# Values estimated by a neural network for materials that may not exist

With ML-r²SCAN, we obtain for CdAg₂SiS₄ [I4̄2m, no. 121] (temperature: 300 K) a median phonon group velocity (heat-carrying modes) of 1.55 km s⁻¹. With ML-r²SCAN, we obtain for W₄V₃Nb [P4/mmm, no. 123] a spin polarization of the current of -2 %.